According to ML-r2SCAN meta-GGA, BaTl<sub>2</sub>Sb [P4/mmm, no. 123] has a G of 16.2 GPa.

At the ML-r2SCAN meta-GGA level, Hf<sub>5</sub>Os<sub>4</sub>Ge<sub>10</sub> [P4/mbm, no. 127] shows a G of 74 GPa.

According to ML-r²SCAN+rVV10, Li5Tl4Au4Zn2In5S20 [I-4] has a G of 15.6 GPa.

At the ML-r²SCAN+rVV10 level, Li<sub>2</sub>In<sub>5</sub>As<sub>3</sub>Te<sub>4</sub> [Cmc2<sub>1</sub>, no. 36] shows a G of 17.0 GPa.

At the ML-r²SCAN+rVV10 level, Mg<sub>3</sub>ZnIn<sub>4</sub>Sb<sub>4</sub>Te<sub>3</sub>Se [C2/c, no. 15] shows a G of 17.3 GPa.

According to ML-r2SCAN meta-GGA, CaPdAuSi2 [I-4m2] has a G of 45.4 GPa.

According to ML-r2SCAN meta-GGA, Mg<sub>16</sub>In<sub>8</sub>Fe<sub>3</sub>Ni<sub>4</sub>Pt [P-6m2, no. 187] has a G of 32.7 GPa.

At the ML-r2SCAN meta-GGA level, TaPtGe [P-62m, no. 189] shows a G of 58 GPa.

According to ML-r²SCAN+rVV10, Pt<sub>5</sub>ZnAl<sub>2</sub> [Cmmm, no. 65] has a G of 99 GPa.

At the ML-r2SCAN meta-GGA level, Zr4Ti9Ga3Fe4Co12 [P4/mmm] shows a G of 94 GPa.

According to ML-r²SCAN+rVV10, Pb<sub>5</sub>Bi<sub>2</sub>Pt<sub>8</sub> [C2/m, no. 12] has a G of 28.2 GPa.

At the ML-r²SCAN+rVV10 level, Be<sub>4</sub>H<sub>7</sub>ZnNBrCl [P-1, no. 2] shows a G of 9.8 GPa.

At the ML-r2SCAN meta-GGA level, Mn<sub>5</sub>Sc<sub>2</sub>B<sub>2</sub> [Cmce, no. 64] shows a G of 75 GPa.

At the ML-DFT-LDA level, Sc3SiSe2 [P-3m1] shows a G of 54 GPa.

At the ML-r2SCAN meta-GGA level, La<sub>3</sub>PdPt<sub>2</sub> [P4/mmm, no. 123] shows a G of 21.2 GPa.

According to ML-r²SCAN+U, Ba12Ca8Sc6Ag9O10 [C2/m] has a G of 17.0 GPa.

According to ML-r2SCAN meta-GGA, RuTl<sub>2</sub>As [R3m, no. 160] has a G of 11.2 GPa.

At the ML-r²SCAN+U level, FeZr4Sn3O16 [C2/m] shows a G of 91 GPa.

At the ML-r²SCAN+rVV10 level, F7Ga4Sb9 [Pmmn] shows a G of 16.9 GPa.

At the ML-r2SCAN meta-GGA level, SrTiIr [P4/nmm, no. 129] shows a G of 14.6 GPa.

At the ML-r2SCAN meta-GGA level, Ag2Na7Sc3O6 [C2/m] shows a G of 24.5 GPa.

At the ML-r2SCAN meta-GGA level, Hf<sub>7</sub>Lu<sub>8</sub> [P-1, no. 2] shows a G of 43.0 GPa.

At the ML-r2SCAN meta-GGA level, BaMg<sub>4</sub>Ag<sub>2</sub> [P4<sub>2</sub>/mnm, no. 136] shows a G of 17.7 GPa.

At the ML-r2SCAN meta-GGA level, Nb7Cu5 [Cmmm] shows a G of 50 GPa.

According to ML-r2SCAN meta-GGA, Hf<sub>2</sub>CoNi [Amm2, no. 38] has a G of 39.7 GPa.

According to ML-r²SCAN+U, cubic double perovskite Ba<sub>2</sub>ZnUO<sub>6</sub> has a G of 51 GPa.

According to ML-r2SCAN meta-GGA, SmYCu8Ag2 [P4/nmm] has a G of 35.4 GPa.

At the ML-r2SCAN meta-GGA level, LaZr<sub>3</sub> [P4/mmm, no. 123] shows a G of 30.4 GPa.

According to ML-r2SCAN meta-GGA, Pt<sub>6</sub>GeP<sub>2</sub>S<sub>3</sub> [P4<sub>2</sub>/n, no. 86] has a G of 39.2 GPa.

According to ML-r2SCAN meta-GGA, TiNbPdCu [P4mm, no. 99] has a G of 62 GPa.

At the ML-r²SCAN+rVV10 level, BiSb<sub>3</sub>Se<sub>6</sub> [P2<sub>1</sub>/m, no. 11] shows a G of 11.9 GPa.

According to ML-r²SCAN+U, Zn8FeAl15O32 [C2/m] has a G of 104 GPa.